ML estimates (not first-principles results)

orthorhombic CuAsS2 (210) surface [Pnma] by ML-r2SCAN → mean of the two principal surface stresses (tension positive) 0.10 N/m
orthorhombic MgYBiO4 (301) surface [Pnma] by ML-r2SCAN → mean of the two principal surface stresses (tension positive) 0.60 N/m
RuMo2 [Fddd], (111) surface by ML-r2SCAN → mean of the two principal surface stresses (tension positive) 2.22 N/m
hexagonal Nb3AsSe3 (11-20) surface [P6_3/m] by ML-r2SCAN → mean of the two principal surface stresses (tension positive) 0.66 N/m
monoclinic BiZnBS4 (100) surface [P2_1] by ML-r²SCAN+rVV10 → mean of the two principal surface stresses (tension positive) 0.02 N/m
orthorhombic IrBi2 (010) surface [Pnnm] by ML-r2SCAN → mean of the two principal surface stresses (tension positive) 0.49 N/m
cubic Sr3SnS (110) surface [Pm-3m] by ML-r²SCAN+rVV10 → mean of the two principal surface stresses (tension positive) 0.48 N/m
monoclinic Sn6Se5 (010) surface [C2/m] by ML-r²SCAN+rVV10 → mean of the two principal surface stresses (tension positive) 0.05 N/m
triclinic ZnGa2Se3S (110) surface [P1] by ML-r²SCAN+rVV10 → mean of the two principal surface stresses (tension positive) 0.21 N/m
orthorhombic Y2CaO4 (100) surface [Cmce] by ML-r2SCAN → mean of the two principal surface stresses (tension positive) 0.31 N/m
triclinic RbC2N7S6 (001) surface [P-1] by ML-r2SCAN → mean of the two principal surface stresses (tension positive) 0.07 N/m
tetragonal MoReSi4 (100) surface [P4/mmm] by ML-r2SCAN → mean of the two principal surface stresses (tension positive) 1.66 N/m
Ti6In2O [P-3m1], (10-10) surface by ML-r2SCAN → mean of the two principal surface stresses (tension positive) 1.39 N/m
orthorhombic Ba3CaO5 (001) surface [Immm] by ML-r2SCAN → mean of the two principal surface stresses (tension positive) 0.87 N/m
tetragonal Sc2Mg2CuTa2Zn (100) surface [P-4m2] by ML-r2SCAN → mean of the two principal surface stresses (tension positive) 1.36 N/m
HfTiAs [Immm], (001) surface by ML-r2SCAN → mean of the two principal surface stresses (tension positive) 0.55 N/m
FeP2 [P6/mmm], (10-10) surface by ML-r2SCAN → mean of the two principal surface stresses (tension positive) 1.73 N/m
Cu2PN3 [Cmc21], (100) surface by ML-r2SCAN → mean of the two principal surface stresses (tension positive) 0.90 N/m
monoclinic TaSb3Pd2F24 (10-1) surface [P2_1] by ML-r²SCAN+rVV10 → mean of the two principal surface stresses (tension positive) 0.21 N/m
tetragonal LiCd2GaS4 (110) surface [I-42m] by ML-r2SCAN → mean of the two principal surface stresses (tension positive) 0.11 N/m
tetragonal K4Sb16O39 (110) surface [P422] by ML-r2SCAN → mean of the two principal surface stresses (tension positive) 0.44 N/m
orthorhombic Li3C2 (110) surface [Cmcm] by ML-r2SCAN → mean of the two principal surface stresses (tension positive) 0.43 N/m
orthorhombic H3TaO4 (230) surface [Pmn2_1] by ML-r2SCAN → mean of the two principal surface stresses (tension positive) 0.14 N/m
orthorhombic ScCu2 (001) surface [Imma] by ML-r2SCAN → mean of the two principal surface stresses (tension positive) 0.98 N/m